Learned estimates of DFT results.

formula & symmetry & theory & bulk modulus [GPa] \\
\hline
Bi2 C1 Mg5 & P4/mmm, tetragonal & ML-r2SCAN meta-GGA & 55 \\